Learned estimates of DFT results for real and hypothetical materials

When a (001)-oriented MgAsO3 surface (P-1, triclinic) (from the bulk band edges) is calculated with ML-r2SCAN, the valence band maximum below the vacuum level is 7.2 eV.
When the (112) surface of BaSr2AlO4F (I4/mcm) (from the bulk band edges) is calculated with ML-HSE06, the valence band maximum below the vacuum level is 4.3 eV.
When a (2-1-12)-oriented YFeIrO6 surface (P-31c, trigonal) (from the bulk band edges) is calculated with ML-HSE06, the valence band maximum below the vacuum level is 7.0 eV.
When a (20-1)-oriented IrSi3As3 surface (Cm, monoclinic) (from the bulk band edges) is calculated with ML-r2SCAN, the valence band maximum below the vacuum level is 5.3 eV.